Estimates for ideal, clean interfaces

compound; method; remark; work of separation [J/m²]
Fm-3m SrCl2(111) on F-43m TmNiSb(110); ML-estimated r²SCAN+rVV10; -; 0.65
Co₂AlSi₂ (0001)/Cu₃Al (100); ML-estimated r²SCAN+rVV10; -; 2.79
TlInSe₂ (100)/ZnSe (111)A; ML-estimated r²SCAN+rVV10; -; 0.35
Si₃Ge (112) [diamond structure (110)]/RbDyO₂ (101̄4); ML-estimated r²SCAN+rVV10; -; 1.02
CoPt (100)/Sn (100); ML-estimated r²SCAN+rVV10; -; 3.26
cubic TaN (100)/NiSb (101̄0); ML-estimated r²SCAN+rVV10; -; 1.43
P₂O₅ (100)/TlBr (110); ML-estimated r²SCAN+rVV10; -; 0.15
Ti₃Al (101̄0)/Zr₃AlN (010); ML-estimated r²SCAN+rVV10; -; 4.22
hexagonal MoTe₂ (0001)/Sr₂NI (0001); ML-estimated r²SCAN+rVV10; -; 0.18
V₂C (010)/SrPd₅ (112̄1); ML-estimated r²SCAN+rVV10; -; 3.84
Fm-3m Ca(100) on I4/mmm Sr2TiO4(001); ML-estimated r²SCAN+rVV10; this method failed a lab check: work of separation; 1.37
MgPd (111)/HoTl (100); ML-estimated r²SCAN+rVV10; -; 3.09